## In0.0625Al0.875Ga0.0625As/Ga0.3125Al0.6875P interface, pseudomorphic on Si0.5Ge0.5(001)
ML-HSE06 + spin-orbit coupling results
remark: this method failed a lab check
valence band step from Al0.6875Ga0.3125P to In0.0625Al0.875Ga0.0625As: 0.40 eV

## Ge/Cd0.4375Zn0.5625S interface, pseudomorphic on GaAs(001)
ML-HSE06 + spin-orbit coupling results
remark: this method failed a lab check
valence band step from Zn0.5625Cd0.4375S to Ge: 2.00 eV

## In0.375Ga0.625P/Al0.625Ga0.375As0.3125Sb0.6875 on GaAs(001)
ML-HSE06 + spin-orbit coupling results
remark: this method failed a lab check
valence band step from Al0.625Ga0.375As0.3125Sb0.6875 to In0.375Ga0.625P: -1.04 eV

## Ga0.5625In0.4375As/Al0.75In0.25Sb interface, pseudomorphic on InP(110)
ML-HSE06 + spin-orbit coupling results
remark: this method failed a lab check
valence band step from In0.25Al0.75Sb to In0.4375Ga0.5625As: -0.66 eV

## Zn0.9375Mg0.0625O/In0.1875Al0.6875Ga0.125N interface, pseudomorphic on GaN(10−10)
ML-HSE06 + spin-orbit coupling results
remark: this method failed a lab check
valence band step from In0.1875Al0.6875Ga0.125N to Mg0.0625Zn0.9375O: 0.29 eV

## In0.625Al0.0625Ga0.3125As/Al0.8125In0.1875As interface, pseudomorphic on GaSb(110)
ML-HSE06 + spin-orbit coupling results
remark: this method failed a lab check
valence band step from In0.1875Al0.8125As to In0.625Al0.0625Ga0.3125As: 0.23 eV

## InSb0.0625As0.9375/AlSb0.5625As0.4375 interface, pseudomorphic on Hg0.375Cd0.625S(001)
ML-HSE06 + spin-orbit coupling results
remark: this method failed a lab check
valence band step from AlAs0.4375Sb0.5625 to InAs0.9375Sb0.0625: 0.17 eV

## In0.125Ga0.875As/Zn0.375Mg0.625S0.4375Se0.5625 on GaAs(001)
ML-HSE06 + spin-orbit coupling results
remark: this method failed a lab check
valence band step from Zn0.375Mg0.625S0.4375Se0.5625 to In0.125Ga0.875As: 1.75 eV

## In0.1875Al0.125Ga0.6875As/Al0.0625Ga0.9375As0.9375Sb0.0625 interface, pseudomorphic on In0.4375Ga0.5625As(001)
ML-HSE06 + spin-orbit coupling results
remark: this method failed a lab check
valence band step from Al0.0625Ga0.9375As0.9375Sb0.0625 to In0.1875Al0.125Ga0.6875As: -0.15 eV

## MgSe0.5625S0.4375/In0.625Al0.1875Ga0.1875As interface, pseudomorphic on Si0.5Ge0.5(001)
ML-HSE06 + spin-orbit coupling results
remark: this method failed a lab check
valence band step from In0.625Al0.1875Ga0.1875As to MgS0.4375Se0.5625: -2.08 eV

## In0.5Al0.0625Ga0.4375As/Hg0.0625Cd0.375Mg0.5625S interface, pseudomorphic on InP(001)
ML-HSE06 + spin-orbit coupling results
remark: this method failed a lab check
valence band step from Hg0.0625Cd0.375Mg0.5625S to In0.5Al0.0625Ga0.4375As: 1.68 eV

## Ge0.1875Si0.8125/Ge interface, pseudomorphic on ZnS0.5Se0.5(110)
ML-HSE06 + spin-orbit coupling results
remark: this method failed a lab check
valence band step from Ge to Si0.8125Ge0.1875: -0.76 eV

## Al0.75In0.25P/Al0.8125In0.1875As interface, pseudomorphic on InP(001)
ML-HSE06 + spin-orbit coupling results
remark: this method failed a lab check
valence band step from In0.1875Al0.8125As to In0.25Al0.75P: -0.22 eV

## InP0.4375As0.5625/GaSb interface, pseudomorphic on InAs(110)
ML-HSE06 + spin-orbit coupling results
remark: this method failed a lab check
valence band step from GaSb to InAs0.5625P0.4375: -0.75 eV

## In0.5Ga0.5As0.8125P0.1875/Ga0.5In0.5P interface, pseudomorphic on InP0.5625Sb0.4375(110)
ML-HSE06 + spin-orbit coupling results
remark: this method failed a lab check
valence band step from In0.5Ga0.5P to In0.5Ga0.5As0.8125P0.1875: 0.17 eV

## Ga0.4375Al0.5625As/Zn0.25Mg0.75S0.6875Se0.3125 interface, pseudomorphic on Al0.5Ga0.5As(001)
ML-HSE06 + spin-orbit coupling results
remark: this method failed a lab check
valence band step from Zn0.25Mg0.75S0.6875Se0.3125 to Al0.5625Ga0.4375As: 1.78 eV

## GaSb0.8125As0.1875/GaP interface, pseudomorphic on InAs0.375P0.625(001)
ML-HSE06 + spin-orbit coupling results
remark: this method failed a lab check
valence band step from GaP to GaAs0.1875Sb0.8125: 0.57 eV

## In0.5625Al0.0625Ga0.375As/Cd0.1875Mg0.8125S0.4375Se0.5625 on InP(001)
ML-HSE06 + spin-orbit coupling results
remark: this method failed a lab check
valence band step from Cd0.1875Mg0.8125S0.4375Se0.5625 to In0.5625Al0.0625Ga0.375As: 1.74 eV

## Sn0.59375Bi0.40625/Si0.59375Ge0.3125Sn0.09375 interface, pseudomorphic on Si(110)
ML-HSE06 + spin-orbit coupling results
remark: this method failed a lab check
valence band step from Si0.59375Ge0.3125Sn0.09375 to Bi0.40625Sn0.59375: 0.98 eV

## CdSe0.625S0.375/Hg0.25Zn0.75S0.875Te0.125 interface, pseudomorphic on In0.3125Al0.6875As(110)
ML-HSE06 + spin-orbit coupling results
remark: this method failed a lab check
valence band step from Hg0.25Zn0.75S0.875Te0.125 to CdS0.375Se0.625: -0.11 eV

## Hg0.6875Mg0.3125Te/In0.3125Ga0.6875As on In0.5Al0.5Sb(110)
ML-HSE06 + spin-orbit coupling results
remark: this method failed a lab check
valence band step from In0.3125Ga0.6875As to Hg0.6875Mg0.3125Te: -0.20 eV

## In0.5Ga0.5As0.3125P0.6875/In0.5Al0.125Ga0.375Sb interface, pseudomorphic on InAs(001)
ML-HSE06 + spin-orbit coupling results
remark: this method failed a lab check
valence band step from In0.5Al0.125Ga0.375Sb to In0.5Ga0.5As0.3125P0.6875: -0.70 eV

## In0.25Al0.5625Ga0.1875N/Al0.8125In0.1875N interface, pseudomorphic on GaN(0001)
ML-HSE06 + spin-orbit coupling results
remark: this method failed a lab check
valence band step from In0.1875Al0.8125N to In0.25Al0.5625Ga0.1875N: 0.19 eV

## Hg0.0625Mg0.9375S0.625Te0.375/Mg0.9375Cd0.0625Se interface, pseudomorphic on In0.875Al0.125P(001)
ML-HSE06 + spin-orbit coupling results
remark: this method failed a lab check
valence band step from Cd0.0625Mg0.9375Se to Hg0.0625Mg0.9375S0.625Te0.375: 0.92 eV

## Ge0.875Sn0.125/AlAs0.875P0.125 on Si0.25Ge0.75(110)
ML-HSE06 + spin-orbit coupling results
remark: this method failed a lab check
valence band step from AlAs0.875P0.125 to Ge0.875Sn0.125: 1.60 eV

## AlSb0.25P0.75/GaP0.1875As0.8125 interface, pseudomorphic on GaSb(001)
ML-HSE06 + spin-orbit coupling results
remark: this method failed a lab check
valence band step from GaAs0.8125P0.1875 to AlP0.75Sb0.25: -0.33 eV

## In0.25Ga0.75As0.6875Sb0.3125/Ga0.5625In0.4375As interface, pseudomorphic on InP(001)
ML-HSE06 + spin-orbit coupling results
remark: this method failed a lab check
valence band step from In0.4375Ga0.5625As to In0.25Ga0.75As0.6875Sb0.3125: 0.30 eV

## Ga0.125Al0.875Sb/Ga0.3125Al0.6875Sb interface, pseudomorphic on InP(110)
ML-HSE06 + spin-orbit coupling results
remark: this method failed a lab check
valence band step from Al0.6875Ga0.3125Sb to Al0.875Ga0.125Sb: -0.08 eV

## Cd0.75Mg0.25S0.5Se0.5/In0.4375Ga0.5625As0.4375Sb0.5625 interface, pseudomorphic on In0.625Al0.375As(001)
ML-HSE06 + spin-orbit coupling results
remark: this method failed a lab check
valence band step from In0.4375Ga0.5625As0.4375Sb0.5625 to Cd0.75Mg0.25S0.5Se0.5: -1.82 eV

## In0.3125Al0.6875P0.875Sb0.125/GaAs0.8125P0.1875 on GaAs(001)
ML-HSE06 + spin-orbit coupling results
remark: this method failed a lab check
valence band step from GaAs0.8125P0.1875 to In0.3125Al0.6875P0.875Sb0.125: -0.35 eV

## Ga0.8125In0.1875P/AlP0.4375As0.5625 interface, pseudomorphic on GaAs(001)
ML-HSE06 + spin-orbit coupling results
remark: this method failed a lab check
valence band step from AlAs0.5625P0.4375 to In0.1875Ga0.8125P: 0.35 eV

## Ge0.65625Si0.34375/Ge0.78125Si0.21875 interface, pseudomorphic on Si0.25Ge0.75(001)
ML-HSE06 + spin-orbit coupling results
remark: this method failed a lab check
valence band step from Si0.21875Ge0.78125 to Si0.34375Ge0.65625: -0.10 eV